Formula	Symmetry	Method	Vibrational free energy (1000 K) [meV/atom]
tetragonal CaSe₄O₄	I4/mcm, no. 140	ML-r²SCAN	-315
K2VO4	C2/m	ML-r2SCAN+U	-287
tetragonal CaMnP₇	P4₁2₁2, no. 92	ML-r²SCAN	-271
MgZr(AsO4)2	I-4m2	ML-r²SCAN	-185
orthorhombic MgFeTi₄O₁₀	Amm2, no. 38	ML-r2SCAN+U	-184
orthorhombic UTi₃MnW₃O₁₆	Pmc2₁, no. 26	ML-r²SCAN	-208
orthorhombic YScTl₈In₆S₁₆	P2₁2₁2₁, no. 19	ML-r2SCAN+rVV10	-474
orthorhombic YTaAgBiO₇	Pnma, no. 62	ML-r²SCAN	-266